Estimates, from a fitted model

# ML-estimated thermal conductivity [W/mK]; ML-estimated modulus of rigidity [GPa]; ML-estimated incompressibility [GPa]; ML-estimated enthalpy of formation from the elements [eV/atom]
Lu$_{0.96}$Nb$_{0.04}$O: 13 90 170 -3.12
BaFeCoAs2: 2.5 42.5 66 -0.65
Ce$_{4}$Na$_{6}$O$_{24}$Re$_{3}$Se$_{3}$: 1.3 24.6 52 -2.27
Ca$_{2}$Cu(PO$_{4}$)$_{2}$·2H$_{2}$O: 2.5 34.9 70 -2.20
Sm$_{2}$SrH$_{2}$O$_{5}$: 1.7 47.8 90 -2.92
CoBiPd: 13 30.6 110 -0.06
Tl$_{3}$InTe$_{3}$: 0.37 11.7 20 -0.35
Tl$_{3}$TaTe$_{4}$: 0.38 7.2 20 -0.35
Mg$_{2}$ZrTe$_{4}$: 1.1 19.3 32 -1.04
TiH$_{12}$: 3.4 5.1 5.9 0.08
Mn$_{2}$Ge$_{3}$ [P$\bar{4}$c2]: 6.4 58 90 -0.11
Mg0.5586Zr1.12Sb0.9Ir0.4214: 4.5 58 110 -0.84
CuH$_{4}$SeO$_{6}$: 2.2 16.7 32 -0.94
ErSr$_{4}$Sc$_{3}$O$_{10}$: 1.7 63 120 -3.59
Sm$_{3}$AlO$_{6}$: 2.8 65 150 -3.75
Mg0.12Be0.04Zn0.672Hg0.168Se: 1.2 24.1 61 -0.80
NaFeGe$_{3}$O$_{8}$: 3.5 38.1 90 -1.92
Sr$_{2}$Ag$_{2}$AsP [P$\bar{6}$m2]: 2.0 35.4 56 -0.83
TiSn: 4.4 52 100 -0.43
Cr0.76CuSn1.24S4: 1.2 32.3 72 -0.62
TlGe$_{2}$SbSe$_{6}$: 0.55 12.3 24 -0.32
Sn$_{0.3}$Si$_{0.7}$Se$_{2}$: 1.6 10.5 18 -0.50
FeBr: 3.0 11.3 22 -0.57
LiGd$_{0.99}$Er$_{0.01}$F$_{4}$ [I4$_{1}$/a]: 4.2 33.4 77 -4.02
Sn$_{3}$P$_{4}$Pd: 11 36.1 75 -0.24
Zr$_{0.65}$Ti$_{0.35}$CoSb: 12 79 130 -0.73
MgSiN$_{1.8}$Cl$_{0.2}$Yb$_{0.02}$O$_{0.03}$: 9 83 140 -1.47
Li$_{6}$Ga$_{3}$BS$_{9}$: 2.6 21.4 43 -1.18
La(HoS$_{2}$)$_{3}$: 1.5 35.3 77 -2.38
HfCoBi: 9 71 130 -0.44
TbAgTe$_{2}$: 0.9 21.9 45 -1.04
HC$_{6}$NCl$_{4}$: 2.3 5.01 10 0.04